formula  functional  remark  estimated Tauc gap [eV]
amorphous Al19Te15.7Si1.8O63.5  ML-r2SCAN with HSE06's shift  a learned potential made the glass; this method failed a lab check  3.98
amorphous HfO2-GeO2-BaO (molar ratio 91:5:4)  ML-r2SCAN with HSE06's shift  a learned potential made the glass; this method failed a lab check  5.44
amorphous In23Sn7.8Si3.3Ge3O62.8  ML-r2SCAN with HSE06's shift  a learned potential made the glass; this method failed a lab check  2.43
amorphous Al25.4Hf11Si5.9O28.8N28.8  ML-r2SCAN with HSE06's shift  a learned potential made the glass; this method failed a lab check  4.06
amorphous Hf30.4Y9.6O30N30  ML-r2SCAN with HSE06's shift  a learned potential made the glass; this method failed a lab check  3.22
amorphous GeAsSe (atomic ratio Ge:As:Se = 31:7:62)  ML-r2SCAN with HSE06's shift  a learned potential made the glass; this method failed a lab check  1.47
amorphous SiAlYOxNy (Si:Al:Y = 63:24:13, O:N = 55:45)  ML-r2SCAN with HSE06's shift  a learned potential made the glass; this method failed a lab check  4.86
amorphous S41Ge19P12Se28  ML-r2SCAN with HSE06's shift  a learned potential made the glass; this method failed a lab check  2.06
amorphous La61W28Nb11 oxide  ML-r2SCAN with HSE06's shift  a learned potential made the glass; this method failed a lab check  4.45
amorphous W56Al24Zr20 oxynitride with 28% N  ML-r2SCAN with HSE06's shift  a learned potential made the glass; this method failed a lab check  3.36
amorphous TiAsSbSe (atomic ratio Ti:As:Sb:Se = 33:5:26:36)  ML-r2SCAN with HSE06's shift  a learned potential made the glass; this method failed a lab check  1.50
amorphous SnTeSe (atomic ratio Sn:Te:Se = 23:43:34)  ML-r2SCAN with HSE06's shift  a learned potential made the glass; this method failed a lab check  0.66
amorphous Si93Ge7 oxide  ML-r2SCAN with HSE06's shift  a learned potential made the glass; this method failed a lab check  6.80
amorphous Sr10.7Ti9.7Ta7.3Nb6.9O65.5  ML-r2SCAN with HSE06's shift  a learned potential made the glass; this method failed a lab check  4.43
amorphous Ta19Ti7.5Te3.6O69.8  ML-r2SCAN with HSE06's shift  a learned potential made the glass; this method failed a lab check  4.22
amorphous Ti22.7Si7.2Nb3O67.2  ML-r2SCAN with HSE06's shift  a learned potential made the glass; this method failed a lab check  4.18
amorphous Si75P13Al12 oxide  ML-r2SCAN with HSE06's shift  a learned potential made the glass; this method failed a lab check  7.51
amorphous Ge9Se45Te46  ML-r2SCAN with HSE06's shift  a learned potential made the glass; this method failed a lab check  0.82
amorphous Al73La27 oxide  ML-r2SCAN with HSE06's shift  a learned potential made the glass; this method failed a lab check  6.09
amorphous Al75Mo25 oxide  ML-r2SCAN with HSE06's shift  a learned potential made the glass; this method failed a lab check  3.99
amorphous Ca16.4Si16.4Al7.2O60  ML-r2SCAN with HSE06's shift  a learned potential made the glass; this method failed a lab check  6.23
amorphous GeTeSe (atomic ratio Ge:Te:Se = 30:31:39)  ML-r2SCAN with HSE06's shift  a learned potential made the glass; this method failed a lab check  0.93
amorphous ZrInTeSe (atomic ratio Zr:In:Te:Se = 16:11:43:30)  ML-r2SCAN with HSE06's shift  a learned potential made the glass; this method failed a lab check  1.00
amorphous SnGeTeSe (atomic ratio Sn:Ge:Te:Se = 13:30:33:24)  ML-r2SCAN with HSE06's shift  a learned potential made the glass; this method failed a lab check  0.56